tetragonal Mg₁₂Ir₆In in I4₁/a by ML-r2SCAN → longitudinal sound velocity v_L 4.19 km/s
tetragonal Ga₄SiSb₂Se in I4̄2m by ML-r2SCAN+rVV10 and r2SCAN → wavenumber ν̃ of the most intense IR line 320 cm^-1